Output of a DFT surrogate for materials that may not exist

Within ML-r²SCAN+rVV10 with HSE06 band edges, C2/c Al2Ge2O7(100) on Pna21 ZnSiN2(100) is found to have a VBO (Al2Ge2O7 relative to ZnSiN2) of -1.38 eV.

antiperovskite K3OI(100)/monoclinic ZrS3(001) was studied in ML-r²SCAN+rVV10 with HSE06 band edges, where its VBO (K3OI relative to ZrS3) equals 1.10 eV.

Within ML-r²SCAN+rVV10 with HSE06 band edges, β-YSF(0001)/cubic Ge(100) is found to have a VBO (YSF relative to Ge) of -2.67 eV.

cation-ordered rock-salt Li3NbO4(100)/Cd2MgN2(001) (I4/mmm) was studied in ML-r²SCAN+rVV10 with HSE06 band edges, where its VBO (Li3NbO4 relative to Cd2MgN2) equals -3.14 eV.

R-3m KPrS2(10-14) on P63/mmc CuAlO2(11-20), fit 3 was studied in ML-r²SCAN+rVV10 with HSE06 band edges (remark: 4f levels left out), where its VBO (KPrS2 relative to CuAlO2) equals -0.18 eV.

Within ML-r²SCAN+rVV10 with HSE06 band edges, Ia-3 Sc2O3(100) on C2/c GdNbO4(010) (remark: 4f levels left out) is found to have a VBO (Sc2O3 relative to GdNbO4) of 0.75 eV.

Within ML-r²SCAN+rVV10 with HSE06 band edges, tetragonal CdGeAs2(110)/orthorhombic InS(101) is found to have a VBO (CdGeAs2 relative to InS) of 0.81 eV.

rhombohedral TlBiTe2(0001)/rhombohedral ZnPtF6(01-12) was studied in ML-r²SCAN+rVV10 with HSE06 band edges, where its VBO (TlBiTe2 relative to ZnPtF6) equals 3.70 eV.